Estimates from a network trained on simulations (not first-principles results).

With ML-r2SCAN+rVV10 with HSE06 band edges, we obtain for a Ga(010)/Si3N4(0001) (β-silicon nitride structure) stack an n-type Schottky barrier of 3.7 eV.